Estimates, from a fitted model

# ML-estimated Debye temperature θ_D [K]; ML-estimated linear thermal expansivity [10⁻⁶/K]; ML-estimated formation enthalpy [eV atom⁻¹]; ML-estimated modulus of elasticity [gigapascals]
cobalt phosphide (Co0.95P0.05) 430 13.0 -0.03 201
lithium indium arsenide (Li2In2As3) 260 15.5 -0.47 61
Be13Ge 1000 10.2 -0.03 282
intermetallic HfRu2 310 8.0 -0.40 213
Au5SiO2 140 10.7 -0.45 47.7
lutetium indium silicide (LuInSi4) 320 11.4 -0.22 108
La0.5Ce0.5Ni2B2C 480 9.4 -0.50 198
intermetallic HfNbMg 260 9.1 -0.02 110
calcium tantalum zinc oxide (Ca3Ta2ZnO9) 430 10.1 -3.14 181
intermetallic Al1.01Ga0.005Co0.49Ni0.495 540 12.3 -0.60 217
lithium strontium selenide (Li2SrSe) 280 27.5 -1.24 44.8
calcium zinc platinum oxide (Ca3ZnPtO6) 440 12.8 -2.36 157
intermetallic NbRu2 370 7.8 -0.15 256
Tl3Cd2Fe3S8 190 10.8 -0.55 37.6
intermetallic DyAg3Co 210 15.3 -0.09 97
intermetallic Al0.67Co1.33 470 12.6 -0.32 193
magnesium hafnium oxide (MgHfO3) 530 7.6 -3.55 252
GdFe4As12 410 11.1 -0.38 202
Ga10 Ho1 Mn4 Pb1 Pd2 290 16.8 -0.39 115
intermetallic Pt0.79Ru0.21 280 8.4 0.04 261
intermetallic Mg1.99Ba0.01Sn (Fm-3m) 340 16.7 -0.26 70
intermetallic Pd0.1Pt0.9 240 9.1 0.01 176
calcium magnesium germanide (Ca4.25Mg0.75Ge3) 330 16.8 -0.65 76
lutetium palladium sulfide (LuPd2S) 210 14.1 -1.13 106